Surrogate-model predictions

{"formula": "elemental silicon", "case": "Ni–H defect pair (Ni_i–H_i)", "xc": "ML-estimated HSE06", "binding energy (positive if they attract) (H_i(-1) + Ni_i(0) → H_i–Ni_i(-1)) [eV]": 0.6}
{"formula": "wurtzite beryllium monoxide", "case": "C–Zn defect pair (C_i–Zn_Be)", "xc": "ML-estimated HSE06", "binding energy (positive if they attract) (Zn_Be(0) + C_i(+2) → Zn_Be–C_i(+2)) [eV]": 0.49}
{"formula": "gallium mononitride", "case": "Ti–In defect pair (Ti_Ga–In_Ga)", "xc": "ML-estimated HSE06", "binding energy (positive if they attract) (Fermi level at the conduction band's bottom) [eV]": 0.05}
{"formula": "ordered ferroelectric Hf0.5Zr0.5O2", "sg": "Pc", "case": "interstitial Cu (Cu_i) diffusion, q = +1", "xc": "ML-HSE06", "migration barrier [eV]": 1.29}
{"formula": "monoclinic ZrO2", "sg": "P21/c", "case": "Mo on Zr's site next to Ti on Zr's site", "xc": "ML-predicted HSE06", "binding energy (positive if they attract) (Mo_Zr(+2) + Ti_Zr(+1) → Mo_Zr–Ti_Zr(+3)) [eV]": -0.1}
{"formula": "α-quartz SiO2", "sg": "P3221", "case": "Ca on Si's site next to a vacancy of Si", "xc": "ML-predicted HSE06", "remark": "shallow levels aren't counted", "transition level above valence band (+1/0) [eV]": 1.21}
{"formula": "antiferrodistortive strontium titanium trioxide", "case": "Mn–vacancy defect pair (Mn_i–V_Ti)", "xc": "estimated HSE06", "binding energy (positive if they attract) (v_Ti(-4) + Mn_i(+2) → v_Ti–Mn_i(-2)) [eV]": 1.85}
{"formula": "zinc monoxide", "case": "Si–C defect pair (Si_Zn–C_O)", "xc": "surrogate HSE06", "binding energy (positive if they attract) (between neutral defects) [eV]": 2.23}